# Learned estimates of DFT results for real and hypothetical materials (not first-principles results)

Crystal; Space group; Theory; VBM depth below vacuum [eV]
CuHg2GaSCl3(001); P-1; ML-r²SCAN; 5.82